Q: What does ML-r2SCAN give for Sr3N2 (space group Ia-3) (at 300 K)?
A: The median speed (heat carriers) is 2.38 km/s.

Q: What does ML-r2SCAN give for cubic RaY₂O₄ (space group Fd3̄m, #227) (at a temperature of 300 K)?
A: The median speed (heat carriers) is 2.45 km/s.

Task: estimate the ML-r²SCAN+U result for monoclinic VCoAsO₆ (space group C2/c, #15) (at a temperature of 300 K).
Answer: median speed (heat carriers) 3.96 km/s

Task: estimate the ML-r²SCAN+U result for triclinic Fe₂MoSiO₆ (space group P1, #1) (at a temperature of 300 K).
Answer: median speed (heat carriers) 3.78 km/s

Q: What does ML-r2SCAN give for hexagonal Sm₃NiCrS₇ (space group P6₃, #173) (at a temperature of 300 K)?
A: The median speed (heat carriers) is 2.41 km/s.

Q: What does ML-r²SCAN+rVV10 give for monoclinic Rb₂Mg₂Te₃ (space group C2/c, #15) (at a temperature of 300 K)?
A: The median speed (heat carriers) is 1.35 km/s.

Task: estimate the ML-r²SCAN+U result for monoclinic In₂GeTeS₆ (space group C2/c, #15) (at a temperature of 300 K).
Answer: median speed (heat carriers) 1.75 km/s

Task: estimate the ML-r2SCAN result for cubic Li₄Ga₃Ge₃O₁₂Cl (space group P4̄3n, #218) (at a temperature of 300 K).
Answer: median speed (heat carriers) 2.70 km/s

Task: estimate the ML-r2SCAN result for orthorhombic Mg₂Al₂O₅ (space group Ima2, #46) (at a temperature of 300 K).
Answer: median speed (heat carriers) 5.32 km/s

Q: What does ML-r2SCAN give for tetragonal Sr₂CaCu₂ZnO₆ (space group P4/mmm, #123) (at a temperature of 300 K)?
A: The median speed (heat carriers) is 2.91 km/s.

Task: estimate the ML-r2SCAN result for NaInGeO4 (space group Pnma) (at 300 K).
Answer: median speed (heat carriers) 2.97 km/s

Q: What does ML-r2SCAN give for monoclinic K₃AlO₃ (space group C2/m, #12) (at a temperature of 300 K)?
A: The median speed (heat carriers) is 2.61 km/s.

Q: What does ML-r2SCAN give for Ba9Al2GaN9 (space group I422) (at 300 K)?
A: The median speed (heat carriers) is 1.86 km/s.

Q: What does ML-r2SCAN give for triclinic Sr₄Hf₃SnO₁₂ (space group P1̄, #2) (at a temperature of 300 K)?
A: The median speed (heat carriers) is 3.01 km/s.

Task: estimate the ML-r²SCAN+rVV10 result for rhombohedral CaBi₂S₄ (space group R3̄m, #166) (at a temperature of 300 K).
Answer: median speed (heat carriers) 1.80 km/s

Q: What does ML-r2SCAN give for monoclinic Sr₂Hf₃O₈ (space group C2/m, #12) (at a temperature of 300 K)?
A: The median speed (heat carriers) is 2.62 km/s.